# Learned estimates of DFT results for real and hypothetical materials

* amorphous Si19P11Ge8S62: an ML model of a learned potential density 1.96 g/cm³
* amorphous Ge26As13S61 (at.%): an ML model of a learned potential density 2.77 g/cm³
* amorphous Ge21Ga7Se41Te31: an ML model of a learned potential density 4.70 g/cm³
* amorphous SiO2–MgO (82 mol% SiO2, 18 mol% MgO): an ML model of a learned potential density 2.28 g/cm³
* amorphous As35Sb11Se54 (at.%): an ML model of a learned potential density 4.49 g/cm³
* amorphous Ge61Mg39 oxide: an ML model of a learned potential density 3.47 g/cm³
* amorphous Se7Ge17S76: an ML model of a learned potential density 2.35 g/cm³
* amorphous Si61Cu30Ti9 oxide: an ML model of a learned potential density 2.69 g/cm³
* amorphous Si0.58La0.42O1.61N0.12: an ML model of a learned potential density 4.26 g/cm³
* amorphous Ge35As29Se36 (at.%): an ML model of a learned potential density 4.61 g/cm³
* amorphous SiO2–Y2O3–La2O3 (82.4 mol% SiO2, 12.4 mol% Y2O3, 5.3 mol% La2O3): an ML model of a learned potential density 3.22 g/cm³
* amorphous Si0.92Y0.08O1.71N0.17: an ML model of a learned potential density 2.50 g/cm³